Estimated by a model fitted to DFT

Q: What does ML-predicted r2SCAN+rVV10 give for rhombohedral LaCuO2(01-12) covered by orthorhombic Sr3As4(110)?
A: The ideal work of separation (W_sep) is 0.85 J m⁻².

Q: What does ML-predicted r2SCAN+rVV10 give for SiO2(100) [I-42d] covered by B2 NdCd(100) (remark: this method failed a lab check: work of separation)?
A: The ideal work of separation (W_sep) is 2.73 J m⁻².

Task: estimate the ML-predicted r2SCAN+rVV10 result for P-3m1 HfSe2(0001) on P-3m1 CaO2H2(0001).
Answer: ideal work of separation (W_sep) 0.31 J m⁻²

Q: What does ML-predicted r2SCAN+rVV10 give for hexagonal MoTe2(0001) covered by AlB2-type YbSi2(10-11) (remark: this method failed a lab check: work of separation)?
A: The ideal work of separation (W_sep) is 0.51 J m⁻².

Q: What does ML-predicted r2SCAN+rVV10 give for trigonal BeF2(10-11) covered by monoclinic ZrTe3(001) (remark: this method failed a lab check: work of separation)?
A: The ideal work of separation (W_sep) is 0.25 J m⁻².

Q: What does ML-predicted r2SCAN+rVV10 give for cubic V3Si(100) covered by tetragonal Ta4N5(001)?
A: The ideal work of separation (W_sep) is 3.77 J m⁻².

Task: estimate the ML-predicted r2SCAN+rVV10 result for tetragonal AgInSe2(101) covered by orthorhombic Ag2BaSnS4(100).
Answer: ideal work of separation (W_sep) 0.58 J m⁻²

Task: estimate the ML-predicted r2SCAN+rVV10 result for monoclinic ZnSiO3(100) covered by hexagonal Ti2AlC(0001) (remark: this method failed a lab check: work of separation).
Answer: ideal work of separation (W_sep) 2.77 J m⁻²

Q: What does ML-predicted r2SCAN+rVV10 give for tetragonal CdSnAs2(110) covered by cubic perovskite RbCaF3(110)?
A: The ideal work of separation (W_sep) is 0.75 J m⁻².

Q: What does ML-predicted r2SCAN+rVV10 give for trigonal SiTe2(0001) covered by monoclinic TaAs2(10-1)?
A: The ideal work of separation (W_sep) is 0.35 J m⁻².

Task: estimate the ML-predicted r2SCAN+rVV10 result for orthorhombic V6Si5(010) covered by hexagonal Co(10-10).
Answer: ideal work of separation (W_sep) 4.45 J m⁻²

Q: What does ML-predicted r2SCAN+rVV10 give for SiO2(001) [P41212] covered by tetragonal Hf3Ge2(100) (remark: this method failed a lab check: work of separation)?
A: The ideal work of separation (W_sep) is 2.93 J m⁻².

Task: estimate the ML-predicted r2SCAN+rVV10 result for orthorhombic BaAg2(011) covered by cubic HfN(100).
Answer: ideal work of separation (W_sep) 1.23 J m⁻²

Task: estimate the ML-predicted r2SCAN+rVV10 result for orthorhombic SrCaGe(100) covered by cubic TmMg(100) (remark: this method failed a lab check: work of separation).
Answer: ideal work of separation (W_sep) 1.28 J m⁻²

Q: What does ML-predicted r2SCAN+rVV10 give for cubic V3Sn(100) covered by orthorhombic TiSi(210)?
A: The ideal work of separation (W_sep) is 3.66 J m⁻².

Q: What does ML-predicted r2SCAN+rVV10 give for hexagonal NiSb(10-11) covered by cubic LaSe(100)?
A: The ideal work of separation (W_sep) is 1.87 J m⁻².

Q: What does ML-predicted r2SCAN+rVV10 give for monoclinic ZnSiO3(100) covered by orthorhombic GdAlO3(110)?
A: The ideal work of separation (W_sep) is 2.1 J m⁻².

Q: What does ML-predicted r2SCAN+rVV10 give for cubic BaZrO3(110) covered by α-Ge3N4(10-10)?
A: The ideal work of separation (W_sep) is 1.95 J m⁻².

Q: What does ML-predicted r2SCAN+rVV10 give for orthorhombic Ag2SeO4(001) covered by cubic ScAl3(111) (remark: this method failed a lab check: work of separation)?
A: The ideal work of separation (W_sep) is 5.14 J m⁻².

Task: estimate the ML-predicted r2SCAN+rVV10 result for I41/amd YSi2(103) on R-3m Sr2NI(10-14) (remark: this method failed a lab check: work of separation).
Answer: ideal work of separation (W_sep) 1.11 J m⁻²

Q: What does ML-predicted r2SCAN+rVV10 give for Cmcm CrB(010) on Fm-3m SrSe(100) (remark: this method failed a lab check: work of separation)?
A: The ideal work of separation (W_sep) is 1.36 J m⁻².

Q: What does ML-predicted r2SCAN+rVV10 give for 6H SiC(10-10) covered by cubic FeRh(100) (remark: this method failed a lab check: work of separation)?
A: The ideal work of separation (W_sep) is 4.61 J m⁻².

Q: What does ML-predicted r2SCAN+rVV10 give for Fd-3m ScNi2(110) on P42/nmc Nb4O5(100)?
A: The ideal work of separation (W_sep) is 4.23 J m⁻².

Task: estimate the ML-predicted r2SCAN+rVV10 result for tetragonal PdHg(111) covered by tetragonal TiSb2(101).
Answer: ideal work of separation (W_sep) 2.05 J m⁻²

Q: What does ML-predicted r2SCAN+rVV10 give for cubic ScNiBi(110) covered by zircon-type NbBO4(100)?
A: The ideal work of separation (W_sep) is 1.29 J m⁻².

Task: estimate the ML-predicted r2SCAN+rVV10 result for P4/mbm YB4(001) on Fd-3m ScNi2(100).
Answer: ideal work of separation (W_sep) 5.32 J m⁻²

Q: What does ML-predicted r2SCAN+rVV10 give for trigonal Ni2In3(10-10) covered by hexagonal Zr(0001)?
A: The ideal work of separation (W_sep) is 3.32 J m⁻².

Q: What does ML-predicted r2SCAN+rVV10 give for Au(111) on top of MgB-terminated aluminium diboride-type MgB2(10−14) (remark: this method has passed no lab check, and failed one on pairs that react)?
A: The separation work is 2.4 J m⁻².

Q: What does ML-predicted r2SCAN+rVV10 give for tetragonal ZnF2(101) covered by trigonal MgO2H2(0001)?
A: The ideal work of separation (W_sep) is 0.42 J m⁻².

Q: What does ML-predicted r2SCAN+rVV10 give for cubic SrHg(100) covered by monoclinic CuAl(001)?
A: The ideal work of separation (W_sep) is 2.19 J m⁻².

Task: estimate the ML-predicted r2SCAN+rVV10 result for cubic antiperovskite Sr3BiN(110) covered by hexagonal YSi2(11-20) (remark: this method failed a lab check: work of separation).
Answer: ideal work of separation (W_sep) 0.83 J m⁻²

Task: estimate the ML-predicted r2SCAN+rVV10 result for K(110) on top of W-terminated tungsten carbide-type WC(0001) (remark: this method has passed no lab check, and failed one on pairs that react).
Answer: separation work 1.04 J m⁻²